{"compound": "ordered RbSr0.5Ca0.5Cl3", "space_group": "#14", "method": "ML-r2SCAN+rVV10", "electron band mass [m₀]": 0.44}
{"compound": "amorphous germanium-antimony-sulfur (14 at.% Ge, 26 at.% Sb and 60 at.% S)", "method": "an ML model of a learned potential", "density ρ [g/cm^3]": 3.53}
{"compound": "CuZn(110) contact to single-layer HfS2", "method": "ML-r2SCAN+rVV10 with HSE06 band edges", "remark": "this method failed a lab check", "electron Schottky barrier [eV]": 0.28}
{"compound": "amorphous germanium-silicon-tellurium-sulfur (12 at.% Ge, 13 at.% Si, 37 at.% Te and 38 at.% S)", "method": "ML-HSE06", "remark": "a learned potential made the glass", "estimated band gap (tail states excluded) [eV]": 1.88}
{"compound": "S2 Ti1", "space_group": "#166", "system": "substitutional Cl on the S site", "method": "ML-DD-RSH-CAM", "remark": "further charges may be stable", "donor level (1+/0) above E_v [eV]": 0.59}
{"compound": "TaCr2 on AlGaAs2(001)", "method": "ML-r²SCAN", "interfacial energy γ [J/m^2]": 1.13}
{"compound": "Co4 Fe3 Mn2 Pd9", "space_group": "#123", "system": "(111) surface plane", "method": "ML-r²SCAN", "E_ad of H using r²SCAN [eV]": -0.56}
{"compound": "ordered ZnSb0.5As0.5", "space_group": "#19", "method": "ML-r2SCAN+rVV10", "bulk modulus B [GPa]": 65}
{"compound": "YZr9O20", "space_group": "P1", "system": "(111) surface", "method": "an ML model of the study of adsorption in HSE06 (starting from r2SCAN's structures)", "ΔE_ads(CO) at the HSE06 level [eV]": -0.99}
{"compound": "YGe3(010)/NaTmS2(0001)", "method": "ML-r2SCAN+rVV10 with HSE06 band edges", "remark": "this method failed a lab check; 4f levels left out", "electron Schottky barrier [eV]": 0.37}
{"compound": "Zr2Si on Ga2AsSb(110)", "method": "ML-r2SCAN with HSE06 band edges", "remark": "this method failed a lab check", "electron Schottky barrier [eV]": 0.07}
{"compound": "BaSi6/Si(001) Schottky junction, with interfacial O", "method": "ML-r2SCAN with HSE06 band edges", "remark": "this method failed a lab check", "electron Schottky barrier [eV]": 0.59}